Rough figures, taken from calculations and perturbed at random

approximate r2SCAN run on BeO, Hf_int [+4], wurtzite finished: hopping barrier for long-range diffusion (within the (0 0 1) plane) = 1.68 eV